Formula, Symmetry, Theory, Unscreened plasma energy of free electrons [eV]
Sc2RuZn6, "C2/m, No. 12", ML-r2SCAN, 3.57
Ba2Co3PdP4, "P-4m2, No. 115", ML-r2SCAN, 3.39
Y9Cu7NiRh5, "P4/mmm, No. 123", ML-r2SCAN, 3.77
Cu2Au8Zn, C2/m, ML-r2SCAN, 7.72
NbAl4ZnNi13Au, "Cm, No. 8", ML-r2SCAN, 2.71
Sc2MnRh3, "Cmmm, No. 65", ML-r2SCAN, 4.34
YSc2ZnFe2Sn3, "P-6m2, No. 187", ML-r2SCAN, 2.08
Ir2Ru2V, "P-1, No. 2", ML-r2SCAN, 4.51
PdCoPt2, "I4/mmm, No. 139", ML-r2SCAN, 6.18
Ti3InB4, P-6m2, ML-r2SCAN, 3.55
FeCo5, "P-1, No. 2", ML-r2SCAN, 7.33
Ca2S3IrGa4, "P-4m2, No. 115", ML-r2SCAN, 3.57
La3In2Si2, Immm, ML-r2SCAN, 2.52
Y6C2Se3S, C2/m, ML-r2SCAN, 3.50
Sc4GaAsC2, "P-6m2, No. 187", ML-r2SCAN, 4.30
Y2CoZn16, "R3m, No. 160", ML-r2SCAN, 3.03